# Estimates from a network trained on simulations for possibly hypothetical materials

Compound	Symmetry	Functional	Result
Na2ZnSi2S6	Pnma, #62	ML-r2SCAN	electronic contribution to the dielectric constant from r2SCAN 3.97
CuIn3Sb2Te2	P-4m2, #115	ML-HSEsol	electronic part of the relative permittivity (εel) 12.0
NaPbAlF6	P-1, #2	ML-r2SCAN	electronic contribution to the dielectric constant from r2SCAN 2.41
KNa2AuO2	Pnnm, #58	ML-HSE06	electronic part of the relative permittivity (εel) 3.19
SrMn3S4	P3121, #152	ML-HSE06	electronic part of the relative permittivity (εel) 5.16
KZn8In5Te6S10	Pc, #7	ML-HSE06	electronic part of the relative permittivity (εel) 5.96
NaMg2TiI4Br3	P21/c, #14	ML-r2SCAN	electronic contribution to the dielectric constant from r2SCAN 3.65
RbAg3HfS4	P-43m	ML-HSE06	electronic part of the relative permittivity (εel) 4.20